The numbers that follow are not calculations or measurements: all are machine-learned estimates of what the specified method would give. Some random noise has been added.

Using ML-estimated HSE06, we find that the binding energy (cost of moving the two defects far apart, all species neutral) for a pair of adjacent defects in SiGe (F-43m) comprising N occupying one Ge site and the Ta_Si substitutional defect is about 2.7 eV.
Turning to Cu occupying one Ge site and a single Fe interstitial side by side in SiGe, the ML-estimated HSE06 neutral-state binding energy amounts to 1.5 eV.
For one Cl atom in an interstitial position trapped by a vacant site bordered by one Sb in substitutional positions in Ge (Fd-3m), the ML-estimated HSE06 interstitial trapping energy (energy before capture minus energy after, neutral charge states throughout) is 2.61 eV.
The entry for a complex of an interstitial Nb atom and the H_Ge substitutional defect at nearest-neighbour separation in germanium (remark: all defects neutral) records the ML-estimated HSE06 pair binding energy as 2.3 eV.
Applied to the complex formed when interstitial Sc joins the vacancy-centred NV cluster in silicon, ML-estimated HSE06 gives the interstitial trapping energy (energy before capture minus energy after, neutral charge states throughout) as 4.3 eV.
Q: What is the ML-estimated HSE06 defect-defect binding energy for the 1NN complex of a vacancy on the Ge sublattice with a single Ba atom replacing Si in SiGe (remark: all defects neutral)? A: about 3.16 eV.
The predicted neutral binding energy (referenced to the two isolated neutral defects, positive if pairing is favoured) for a complex of an extra Pt atom between lattice sites and interstitial Ti at nearest-neighbour separation in Ge (Fd-3m), using ML-estimated HSE06, is 1.2 eV.
We consider an extra Fe atom between lattice sites next to Sb on the Si sublattice in silicon, for which the ML-estimated HSE06 binding energy (drop in energy from two distant neutral defects to one neutral pair) is 0.54 eV.
Evaluating the full dissociation energy (cost of separating the cluster into a vacancy and individual dopants, all neutral) for a dopant-vacancy complex of composition Be2Zn2V in Ge (Fd-3m) with ML-estimated HSE06 gives 3.3 eV.
In this work, the interstitial trapping energy for the defect in germanium made by adding Ti at an interstitial site to a vacant site bordered by four C in substitutional positions (remark: all defects neutral) at the ML-estimated HSE06 level is 5.1 eV.
Within ML-estimated HSE06, the pairwise binding energy for In on the Ge sublattice next to Sr at a site normally held by Ge in germanium (remark: all defects neutral) comes to 0.4 eV.
With the ML-estimated HSE06 functional, the neutral-pair binding energy (positive when the pair is more stable than its separate neutral parts) for a pair of adjacent defects in Ge comprising the P-on-Ge substitution and Ni substituting for Ge works out to 1.2 eV.
The ML-estimated HSE06 result for the pair binding energy (neutral charge states, negative if unbound) of a defect pair in silicon with a substitutional Ge atom next to interstitial vanadium is 0.42 eV.
